Estimates, from a fitted model

# ML-estimated thermal conductivity [W/(m K)]; ML-estimated melting point [K]
Ba$_2$HoI$_3$Br$_4$: 0.429 1054
tetragonal Cu$_9$Co$_9$S$_{16}$ (P$\bar{4}$2m): 6.0 1259
Ca$_3$In$_2$P$_4$: 2.59 1517
CuBiOCl$_2$: 0.79 844
K2FeSi3Se8: 1.00 978
ordered Zn$_{0.75}$Cd$_{0.25}$Te: 3.37 1356
rhombohedral CoPdF$_6$ (R$\bar{3}$): 3.01 780
RbMgBi: 2.57 1053
trigonal Sr(HO)$_2$ (P$\bar{3}$m1): 8.5 1007
NiVP: 5.1 1663
Tm$_{3.3}$Ca$_{1.7}$Ge$_4$: 11.4 1869
K3NaSb2Se6: 0.60 797
Cu8SnO6: 2.18 1317
Y0.99Nd0.01VO4: 9.4 2083
Ba2BeP2: 1.44 1586
BaMg$_2$K$_9$P$_2$Sb$_3$: 0.76 996
Co$_3$TiS$_3$Br$_7$: 1.43 701
trigonal Rb$_3$Yb$_2$Br$_9$ (P$\bar{3}$m1): 0.75 950
Nd(GaO2)3: 4.93 1954
Li0.95Cu0.05AlGe: 5.4 1074
BeAl$_{1.99}$Cr$_{0.01}$O$_4$: 31.2 2232
Mg1.07Tm0.001Mo0.929O4: 2.68 1352
Ca$_4$YbB$_3$S$_{10}$: 1.74 1441
ZnTi$_{0.85}$Sn$_{0.15}$O$_3$: 2.46 1588